triclinic La3As4 in P-1
functional: ML-r2SCAN+rVV10
modulus of rigidity: 34.7 GPa

monoclinic NOCl3 in C2/m
functional: ML-r2SCAN+rVV10
modulus of rigidity: 4.56 GPa

rhombohedral ZrTa2Co9 in R-3m
functional: ML-DFT (r2SCAN)
modulus of rigidity: 72 GPa

orthorhombic YAlH3 in Cmmm
functional: ML-DFT (r2SCAN)
modulus of rigidity: 50 GPa

monoclinic TiPd15B8 in Cm
functional: ML-DFT (r2SCAN)
modulus of rigidity: 45.8 GPa

tetragonal Au2Rh5ZnSi2 in P4/mbm
functional: ML-DFT (r2SCAN)
modulus of rigidity: 64 GPa

trigonal Mg4Ta2O9 in P-3c1
functional: ML-r2SCAN+U
modulus of rigidity: 87 GPa

triclinic Pa3Co5B6NO12F21 in P-1
functional: ML-r2SCAN+U+rVV10
modulus of rigidity: 25.9 GPa

tetragonal Cu2RhPdP2O2 in P-4m2
functional: ML-DFT (r2SCAN)
modulus of rigidity: 25.0 GPa

hexagonal Zr2Ga in P6_3/mmc
functional: ML-DFT-PBEsol
modulus of rigidity: 54 GPa

monoclinic Li3La6Mg2In3Ga6 in Cm
functional: ML-DFT (r2SCAN)
modulus of rigidity: 37.7 GPa

orthorhombic YAgSi in Pnma
functional: ML-DFT (r2SCAN)
modulus of rigidity: 58 GPa

triclinic LiSr3RuNb4O15 in P-1
functional: ML-DFT (r2SCAN)
modulus of rigidity: 70 GPa

cubic Hg2Am2O7 in Fd-3m
functional: ML-DFT (r2SCAN)
modulus of rigidity: 48.3 GPa

monoclinic Sc5Ga8Te5 in Cm
functional: ML-DFT (r2SCAN)
modulus of rigidity: 36.7 GPa

rhombohedral Ti2Be3Zn in R-3m
functional: ML-r2SCAN+rVV10
modulus of rigidity: 107 GPa

triclinic WPdPb in P-1
functional: ML-DFT (r2SCAN)
modulus of rigidity: 24.1 GPa

monoclinic K3La2USe6 in C2/m
functional: ML-r2SCAN+rVV10
modulus of rigidity: 22.0 GPa

monoclinic GdBi6Ge5AsSe14 in Cm
functional: ML-r2SCAN+rVV10
modulus of rigidity: 19.3 GPa

monoclinic NaSn2HgAs5 in P2_1/m
functional: ML-DFT (r2SCAN)
modulus of rigidity: 14.8 GPa

orthorhombic TiCoRhCu in Pmmm
functional: ML-DFT (r2SCAN)
modulus of rigidity: 94 GPa

rhombohedral PrBiTe2 in R-3m
functional: ML-r2SCAN+rVV10
modulus of rigidity: 13.6 GPa

orthorhombic ordered CaSi1.5Sn0.5Sb in Cmc2_1
functional: ML-DFT (r2SCAN)
modulus of rigidity: 26.3 GPa

Al2SiO5 in I41/amd
functional: ML-DFT (r2SCAN)
modulus of rigidity: 123 GPa